These calculated values have been blurred a little, so none is exact

Formula; Symmetry; System; Method; Remark; Result
GaN; -; Al incorporated on the Ga sublattice next to Zn incorporated on the Ga sublattice; approximate hybrid DFT (HSE06); -; binding energy (positive if they attract) (Al_Ga(0) + Zn_Ga(0) → Al_Ga–Zn_Ga(0)) -0.47 eV
bixbyite In2O3; Ia-3; Sn on In's site next to a vacancy of O; approximate hybrid DFT (HSE06); -; binding energy (positive if they attract) (Fermi level at the conduction band's bottom) -0.41 eV
cubic O₃Sc₂; -; N incorporated on the O sublattice next to Zr incorporated on the Sc sublattice; approximate hybrid DFT (HSE06); -; binding energy (positive if they attract) (N_O(+1) + Zr_Sc(+1) → N_O–Zr_Sc(+2)) -0.29 eV
4H-CSi; -; Ge incorporated on the Si sublattice next to P incorporated on the C sublattice; approximate hybrid DFT (HSE06); -; binding energy (positive if they attract) (between neutral defects) -0.08 eV
HfZrO4; Pc; Sc on Hf's site next to Y on Hf's site, an ordered alloy; approximate hybrid DFT (HSE06); "the host may rearrange around Sc_Hf–Y_Hf(+2); the host may rearrange around Sc_Hf(+1); the host may rearrange around Y_Hf(+1)"; binding energy (positive if they attract) (Sc_Hf(+1) + Y_Hf(+1) → Sc_Hf–Y_Hf(+2)) 0.83 eV
fluorite CaF₂; -; calcium–fluorine divacancy; approximate hybrid DFT (HSE06); "the host may rearrange around v_Ca–v_F(+2); a lower state of v_Ca–v_F(+2) may be missing; the host may rearrange around v_Ca(+1); a lower state of v_Ca(+1) may be missing"; binding energy (positive if they attract) (v_Ca(+1) + v_F(+1) → v_Ca–v_F(+2)) 0.27 eV
β-N₄Si₃; -; Hf incorporated on the Si sublattice next to a missing N atom; approximate hybrid DFT (HSE06); -; binding energy (positive if they attract) (Hf_Si(0) + v_N(-1) → Hf_Si–v_N(-1)) 2.47 eV
hexagonal BN; -; Al incorporated on the B sublattice next to Al incorporated on the B sublattice; approximate hybrid DFT (HSE06); Al_B–Al_B(0) has rearranged away from the named sites; binding energy (positive if they attract) (between neutral defects) 0.89 eV
tetragonal O₃SrTi; -; missing O atom next to the H interstitial; approximate hybrid DFT (HSE06); "sensitive to the host's soft mode; the perfect host can distort, which the reference lacks; the atom fills the vacancy"; binding energy (positive if they attract) (between neutral defects) 1.92 eV
GaSb; -; Be incorporated on the Ga sublattice next to Si incorporated on the Sb sublattice; approximate hybrid DFT (HSE06); -; binding energy (positive if they attract) (Fermi level at the conduction band's bottom) -0.47 eV
zincblende GeSi; -; As incorporated on the Si sublattice next to the F interstitial, ordered arrangement of the alloy atoms; approximate hybrid DFT (HSE06); F_i can rearrange into a lower defect; binding energy (positive if they attract) (between neutral defects) 1.7 eV
C; Fd-3m, #227; Be substitutional next to a Be substitutional; approximate hybrid DFT (HSE06); -; binding energy (positive if they attract) (Be_C(-1) + Be_C(0) → Be_C–Be_C(-1)) 2.91 eV
cubic SZn; -; Ag incorporated on the Zn sublattice next to Al incorporated on the Zn sublattice; approximate hybrid DFT (HSE06); -; binding energy (positive if they attract) (between neutral defects) 3.36 eV
hexagonal La₂O₃; P-3m1, #164; N incorporated on the O sublattice next to Zr incorporated on the La sublattice; approximate hybrid DFT (HSE06); "the host may rearrange around N_O–Zr_La(+6); N_O–Zr_La(+6) may not be converged; the host may rearrange around N_O(+7); N_O(+7) may not be converged"; binding energy (positive if they attract) (Fermi level at the host's own trapped hole's level) -0.12 eV
α-Al2O3; R-3c; vacancy of O next to interstitial H; approximate hybrid DFT (HSE06); -; binding energy (positive if they attract) (Fermi level at the conduction band's bottom) 0.7 eV
GaP; -; gallium–phosphorus divacancy; approximate hybrid DFT (HSE06); "v_Ga can rearrange into a lower defect; v_P can rearrange into a lower defect"; binding energy (positive if they attract) (v_Ga(0) + v_P(+2) → v_Ga–v_P(+2)) 2.17 eV
monoclinic HfO₂; P2₁/c, #14; S incorporated on the O sublattice next to Y incorporated on the Hf sublattice; approximate hybrid DFT (HSE06); a level of S_O–Y_Hf may be missing; binding energy (positive if they attract) (S_O(+4) + Y_Hf(-1) → S_O–Y_Hf(+3)) 1.06 eV
monoclinic O₂Zr; -; Hf incorporated on the Zr sublattice next to the H interstitial; approximate hybrid DFT (HSE06); -; binding energy (positive if they attract) (between neutral defects) 0.24 eV
AlN; -; Ca incorporated on the Al sublattice next to Zn incorporated on the Al sublattice; approximate hybrid DFT (HSE06); -; binding energy (positive if they attract) (Ca_Al(0) + Zn_Al(-1) → Ca_Al–Zn_Al(-1)) 0.26 eV
anatase TiO2; I41/amd; vacancy of O next to a vacancy of Ti; approximate hybrid DFT (HSE06); "the host may rearrange around v_O–v_Ti(+1); the host may rearrange around v_Ti(-1)"; binding energy (positive if they attract) (v_O(+2) + v_Ti(-1) → v_O–v_Ti(+1)) 1.65 eV
2H-Se₂W; P6₃/mmc, #194; Cl incorporated on the Se sublattice next to O incorporated on the Se sublattice; approximate hybrid DFT (HSE06); -; binding energy (positive if they attract) (Cl_Se(+1) + O_Se(0) → Cl_Se–O_Se(+1)) 0.11 eV
GaInO₄Zn; P2/m, #10; Al incorporated on the Ga sublattice next to N incorporated on the O sublattice, ordered arrangement of the alloy atoms; approximate hybrid DFT (HSE06); "Al_Ga–N_O(+4) has rearranged away from the named sites; Al_Ga–N_O(+4) may not be converged; N_O(+4) may not be converged"; binding energy (positive if they attract) (Al_Ga(0) + N_O(+4) → Al_Ga–N_O(+4)) 0.29 eV
α-quartz SiO2; P3221; Al on Si's site next to Mg on Si's site; approximate hybrid DFT (HSE06); "the host may rearrange around Al_Si–Mg_Si(0); the host may rearrange around Mg_Si(0)"; binding energy (positive if they attract) (Al_Si(0) + Mg_Si(0) → Al_Si–Mg_Si(0)) 1.75 eV
TeZn; -; zinc divacancy; approximate hybrid DFT (HSE06); v_Zn–v_Zn can rearrange into a lower defect; binding energy (positive if they attract) (v_Zn(-2) + v_Zn(-2) → v_Zn–v_Zn(-4)) -1.22 eV
rhombohedral LaAlO3; R-3c; F on O's site next to a vacancy of O; approximate hybrid DFT (HSE06); -; binding energy (positive if they attract) (F_O(+1) + v_O(0) → F_O–v_O(+1)) -0.09 eV
β-Ga₂O₃; C2/m, #12; N incorporated on the O sublattice next to Sn incorporated on the Ga sublattice; approximate hybrid DFT (HSE06); -; binding energy (positive if they attract) (N_O(+1) + Sn_Ga(+1) → N_O–Sn_Ga(+2)) -0.53 eV
Ge; -; P substitutional next to the H interstitial; approximate hybrid DFT (HSE06); -; binding energy (positive if they attract) (Fermi level at the valence band's top) -0.25 eV
cubic O₃Y₂; -; Al incorporated on the Y sublattice next to a missing Y atom; approximate hybrid DFT (HSE06); -; binding energy (positive if they attract) (Fermi level at mid-gap) 0.36 eV
OZn; -; Ag incorporated on the Zn sublattice next to Ga incorporated on the Zn sublattice; approximate hybrid DFT (HSE06); -; binding energy (positive if they attract) (Fermi level at mid-gap) 0.73 eV
zinc-blende InP; F-43m; Se on P's site next to a vacancy of In; approximate hybrid DFT (HSE06); "Se_P–v_In can rearrange into a lower defect; v_In can rearrange into a lower defect"; binding energy (positive if they attract) (Se_P(+1) + v_In(-3) → Se_P–v_In(-2)) 1.2 eV
Si; -; H interstitial next to the H interstitial; approximate hybrid DFT (HSE06); -; binding energy (positive if they attract) (H_i(-1) + H_i(+1) → H_i–H_i(0)) 2.03 eV
AsGa; -; Ga-on-As antisite next to Se incorporated on the As sublattice; approximate hybrid DFT (HSE06); -; binding energy (positive if they attract) (Ga_As(0) + Se_As(+1) → Ga_As–Se_As(+1)) 0.1 eV